All values below are estimates from a machine-learned model of what the named method would give, not calculations or measurements. Some random noise has been added.

The interfacial segregation energy (energy at the preferred interface site, taking the semiconductor interior as zero) that ML-r2SCAN assigns to an extra Cu atom between lattice sites at the buried interface of amorphous Al$_2$Mg$_2$O$_5$-covered silicon(001) (remark: an idealized interface; a learned potential made the glass) is about -0.56 eV.
For the best-site segregation energy (interface minus semiconductor interior) for one Ni atom in an interstitial position where ScGa$_2$ (relaxed from COD 1523235) meets silicon(001) (remark: an idealized interface), the ML-r2SCAN value is -2.1 eV.
In the ML-r2SCAN description of the niobium disilicide/germanium(110) interface with a substitutional N atom (remark: an idealized interface), the interface segregation energy (referenced to the dopant inside the semiconductor, negative if the best interface site attracts it) is -2.2 eV.
The ML-r2SCAN result for the bulk-to-interface segregation energy of PdGa on silicon(001) with C at a site normally held by Si at the interface (remark: an idealized interface) is -0.5 eV.
Estimated minimum segregation energy (interface minus semiconductor interior, at the most favourable site) for an extra Ag atom between lattice sites at the interface of silicon(001) with an overlayer of amorphous Al$_{0.6}$Si$_{0.4}$O$_{1.7}$ (remark: an idealized interface; a learned potential made the glass) (ML-r2SCAN): -1.5 eV.
For the segregation energy (final minus initial energy as the dopant leaves the semiconductor interior for the best interface site) for a single Pt interstitial in the interfacial region of strontium monosilicide/SiGe(110) (remark: an idealized interface), the ML-r2SCAN value is -2.9 eV.
In this work, the energy of segregation (dopant at the optimal interface site minus dopant in the semiconductor) for the Se-on-Ge substitution at the plane of contact between pentavanadium trisilicide and germanium(001) (remark: an idealized interface) at the ML-r2SCAN level is about -3.6 eV.
Note on one Co atom in an interstitial position at the boundary between SiGe(110) and a film of CuAl (remark: an idealized interface): best-site segregation energy (interface minus semiconductor interior) with ML-r2SCAN is about -2.0 eV.
ML-r2SCAN puts the segregation energy (negative when the best interface site is more stable than a site inside the semiconductor) for an extra Fe atom between lattice sites sitting between the cobalt (hcp) film and the germanium(110) surface (remark: an idealized interface) at about -3.2 eV.
In ML-r2SCAN, the segregation energy (dopant energy at the best interface site minus that inside the semiconductor) associated with interstitial O at the interface that silicon(110) forms with magnesium (remark: an idealized interface) is about -1.9 eV.
The entry for substitutional Mg on the Si site at the interface of silicon(001) with an overlayer of Rh$_2$Ge (remark: an idealized interface) records the ML-r2SCAN segregation energy (energy change on moving the dopant from inside the semiconductor to its most stable interface site) as -2.8 eV.
Checked the ML-r2SCAN energy of segregation (dopant at the optimal interface site minus dopant in the semiconductor) for the Ta interstitial located at the germanium(001)/yttrium boundary (remark: an idealized interface) and got -3.3 eV.
When iridium monosilicide (MnP type) on SiGe(110) with the Mo_i defect at the interface (remark: an idealized interface) is treated with ML-r2SCAN, the segregation energy (final minus initial energy as the dopant leaves the semiconductor interior for the best interface site) is about -0.3 eV.
